Q: What does ML-HSE06 with spin-orbit coupling where it matters give for Cs2CuTaSe4 [Pmmn, No. 59]?
A: The electron effective mass m* is 1.9 m₀.

Task: estimate the ML-r2SCAN with HSE06's shift result for non-crystalline ZrO2-HfO2-La2O3 (32.1 mol% HfO2 and 7 mol% La2O3, balance ZrO2) (remark: a learned potential made the glass; this method failed a lab check).
Answer: predicted Tauc gap 5.2 eV

Task: estimate the ML-r2SCAN result for BaLa on a-ZrO2 (remark: a learned potential made the glass; this method failed a lab check).
Answer: effective metal work function 3.5 eV

Task: estimate the ML-r2SCAN result for Ir3Ga2Bi2 [Immm].
Answer: compression modulus 90 GPa

Q: What does ML-r2SCAN+rVV10 give for Rh(001) on LaScO3(010) (orthorhombic perovskite structure) (remark: this method failed a lab check)?
A: The interfacial cleavage energy is 1.7 J/m^2.

Q: What does ML-r2SCAN+rVV10 with HSE06 band edges give for a Ca-on-Cd antisite (Ca_Cd) in Ca2CdP2 [Cmc21, No. 36] (at the chemical potential limit most favorable to the defect) (remark: further charges may be stable)?
A: The E_form (E_F at midgap) is 0.6 eV.

Q: What does ML-r2SCAN give for FeNi2Te [I4/mmm, No. 139]?
A: The intraband plasma frequency is 4.0 eV.

Task: estimate the ML-HSE06 with spin–orbit coupling result for an In0.625Al0.25Ga0.125As/In0.8125Ga0.1875As0.5P0.5 heterostructure (substrate: InP(110)) (remark: this method failed a lab check).
Answer: conduction band step from In0.625Al0.25Ga0.125As to In0.8125Ga0.1875As0.5P0.5 -0.1 eV

Q: What does ML-r2SCAN give for ThOS [P4/nmm] (at 300 K)?
A: The lattice contribution to thermal conductivity in the isotopically pure limit is 9 W m-1 K-1.

Q: What does ML-HSE06 on a learned potential's paths give for La_i diffusion in NaLa2NS2 [P-3m1, No. 164] (ion charge: 2, path: the easiest)?
A: The barrier height for migration is 1.2 eV.

Task: estimate the ML-r2SCAN+rVV10 with HSE06 band edges result for an IrO2(110) contact on Tm2O2S(0001) (remark: this method failed a lab check; 4f levels left out).
Answer: φ_Bn 3.0 eV

Q: What does ML-r2SCAN give for SrNd2O4 [Cmcm]?
A: The electron effective mass m* is 0.7 m₀.

Task: estimate the ML model of a dielectric-dependent hybrid with spin–orbit coupling result for LaScO3/PbSnO3 on AgTaO3(001) (remark: this method failed a lab check).
Answer: conduction band step from LaScO3 to PbSnO3 -2.6 eV

Q: What does ML-r2SCAN with HSE06's shift give for non-crystalline Ta0.85Nb0.15O2.5 (remark: a learned potential made the glass; this method failed a lab check)?
A: The predicted Tauc gap is 4.5 eV.

Q: What does an ML model of a learned potential give for non-crystalline Al2O3/TiO2-doped SiO2 (11.7 mol% Al2O3 and 4.5 mol% TiO2)?
A: The density (d) is 2.3 g/cm³.

Task: estimate the ML model of a learned potential result for amorphous Si7Te83Se10.
Answer: density (d) 5.4 g/cm³

Q: What does ML-HSE06 with spin–orbit coupling give for an Al0.1875Ga0.8125As0.4375P0.5625/Zn0.625Hg0.375Se heterostructure (substrate: GaAs0.6875P0.3125(110)) (remark: this method failed a lab check)?
A: The valence band step from Hg0.375Zn0.625Se to Al0.1875Ga0.8125As0.4375P0.5625 is 0.0 eV.

Q: What does ML-r2SCAN give for Fe3Hf on a-Al2O3 (remark: a learned potential made the glass; this method failed a lab check)?
A: The effective metal work function is 3.9 eV.

Task: estimate the ML-r2SCAN+rVV10 with HSE06 band edges result for a CaHBr(001)/Cu2HgSiS4(110) stack.
Answer: valence band step from Cu2HgSiS4 to CaHBr -1.7 eV

Q: What does ML-r2SCAN with HSE06 band edges give for S in an interstitial position (S_i) in C13H11N3O2 [P-1, No. 2] (at the chemical potential limit most favorable to the defect) (remark: further charges may be stable)?
A: The E_form (E_F at midgap) is 0.9 eV.

Task: estimate the ML-HSE06 result for Zr2Sc2NiHgS8 [P-1, No. 2].
Answer: predicted electronic band gap 1.2 eV

Q: What does ML-r2SCAN give for C16H14INO [P21, No. 4]?
A: The static dielectric constant κ is 4.0.

Q: What does ML-r2SCAN give for a dilute Ag dopant in body-centered cubic Nb?
A: The heat of solution ΔH_sol from the pure element is 0.7 eV.

Q: What does ML-r2SCAN+rVV10 give for Na2PuSe3 [C2/m]?
A: The m_h is 2.5 m₀.